A fitted model's guesses for possibly hypothetical materials (not calculations).

We ran ML-r²SCAN on Ba8Mg6Ta (R-3, rhombohedral) and found that its shear modulus μ is 8 GPa.
When Ba0.5Sr0.5TiO3/K0.5Na0.5SbO3 on KTaO3(001) is calculated with an ML model of a dielectric-dependent hybrid + spin-orbit coupling (remark: this method failed a lab check), the conduction-band offset (K0.5Na0.5SbO3 minus Ba0.5Sr0.5TiO3) is -2.0 eV.
We ran ML-r²SCAN on Ir in the Al matrix (T = 850 K) and found that its free energy change per solute atom on segregation from the bulk to grain boundaries is -0.6 eV.
When BaTiCu4Sb4As3 (I4/mmm, tetragonal) is calculated with ML-r2SCAN+rVV10, the ΔEf is -0.3 eV/atom.
When a dilute Al impurity in scandium (Sc) (Im-3m, cubic) is calculated with ML-r²SCAN, the E_sol relative to the pure solute element is -1.0 eV.
We ran ML-r2SCAN+rVV10 on a-Sb0.49S0.35Ge0.16 (remark: a learned potential made the glass) and found that its Young's modulus is 29 GPa.
When amorphous Ge5Se55Te40 is calculated with ML-r2SCAN+rVV10 (remark: a learned potential made the glass), the Young's modulus is 16 GPa.
When Ir(001) on a BAs(110) substrate is calculated with ML-r2SCAN+rVV10 with HSE06 band edges, the barrier height ΦBn is 1.6 eV.
We ran ML-r²SCAN on Al2Ag3SnBi3S11 (Pc, monoclinic) and found that its electronic dielectric constant is 7.3.
When Sc2HfS5 (P-1, triclinic) is calculated with ML-r²SCAN, the shear modulus μ is 37 GPa.
When monolayer MoS2 on Cd(10-10) is calculated with ML-r2SCAN+rVV10, the unrelaxed work of separation W_sep is 0.4 J m⁻².
We ran ML-r²SCAN on BaBe2Si2O7 (Pnma, orthorhombic) and found that its static relative permittivity is 9.